Machine-learned estimates follow: all values approximate what the named method would give, and none is a calculation or measurement. Some random noise has been added.

In ML-estimated HSE06, the pair dissociation energy (energy needed to split the neutral pair into isolated neutral defects) associated with the Sc interstitial paired with a single La atom replacing In at nearest-neighbour distance in bixbyite In2O3 is 0.5 eV.
For the nearest-neighbour pair of the S_i defect and substitutional Pd on the In site in In2O3 (Ia-3), the ML-estimated HSE06 binding energy (energy released when two neutral defects form a neutral pair) is 1.26 eV.
When a defect pair in AlAs with a single Ti atom replacing Al next to an empty As lattice site is treated with ML-estimated HSE06, the pairing energy (isolated neutral defects minus neutral pair, positive if bound) is about 0.97 eV.
In this work, the binding energy (cost of moving the two defects far apart, all species neutral) for one Pd atom in place of a host Zn atom and a single Ta interstitial in adjacent positions in the ZnO (P63mc) lattice at the ML-estimated HSE06 level is 4.10 eV.
When a single N interstitial and Zn at a site normally held by W on neighbouring sites in bulk 2H-WSe2 is treated with ML-estimated HSE06, the association energy (energy released on pairing, with all species neutral) is 0.72 eV.
In the ML-estimated HSE06 description of the first-neighbour pair formed by substitutional La on the Sc site and an extra Pt atom between lattice sites in bixbyite Sc2O3 (remark: all defects neutral), the pairwise binding energy is 1.4 eV.
Within the ML-estimated HSE06 approximation, the pair dissociation energy (energy needed to split the neutral pair into isolated neutral defects) for zinc-blende GaSb with a single O atom replacing Sb sitting right next to one Cr atom in place of a host Ga atom takes the value 1.4 eV.
With ML-estimated HSE06, the binding energy (energy released when two neutral defects form a neutral pair) for the first-neighbour pair formed by Pd substituting for In and one Fe atom in an interstitial position in InP is 1.45 eV.
We consider a pair of adjacent defects in zircon, ZrSiO4 comprising Mn substituting for Si and As at a site normally held by Si (remark: all defects neutral), for which the ML-estimated HSE06 defect-defect binding energy is 4.4 eV.
Within the ML-estimated HSE06 approximation, the neutral complex binding energy for the nearest-neighbour configuration of interstitial O and the Pd_i defect in rhombohedral LaAlO3 takes the value about 2.9 eV.
Result for a pair of adjacent defects in fluorite CaF2 comprising Co on the Ca sublattice and the Mn_i defect, ML-estimated HSE06 level, neutral-pair binding energy (positive when the pair is more stable than its separate neutral parts): about 3.2 eV.
